Machine-learning estimates for materials that may not exist (not calculations)

Crystal	Theory	Remark	Interfacial work of separation [J/m2]
cubic HfO2 (111) on SrF2 (111)	ML-r2SCAN+rVV10	this method failed a lab check	1.2
cubic CdS (111)A on Ca2Ge (100)	ML-r2SCAN+rVV10	this method failed a lab check	1.8
TiRe (100) on LaYO3 (100)	ML-r2SCAN+rVV10	this method failed a lab check	2.2
NiGe (001) on TiN (100)	ML-r2SCAN+rVV10	this method failed a lab check	1.5
MgSe (100) on ThRh3 (111)	ML-r2SCAN+rVV10	this method failed a lab check	1.7
Pb (110) on orthorhombic SrZrO3 (010)	ML-r2SCAN+rVV10	this method failed a lab check	0.6
cubic GaN (110) on LiPb (01-12)	ML-r2SCAN+rVV10	this method failed a lab check	1.4
P63/mmc WS2(0001) on F-43m CuI(110)	ML-r2SCAN+rVV10	this method failed a lab check	0.2
Sb (0001) on hexagonal CuAlO2 (10-10)	ML-r2SCAN+rVV10	this method failed a lab check	0.4
BaSrTi2O6 (100) [perovskite (110)] on InN (0001)A	ML-r2SCAN+rVV10	this method failed a lab check	1.8
RbI (110) on LaGaO3 (001)	ML-r2SCAN+rVV10	this method failed a lab check	0.5
rock-salt NbN (100) on CaMg2Bi2 (10-11)	ML-r2SCAN+rVV10	this method failed a lab check	0.9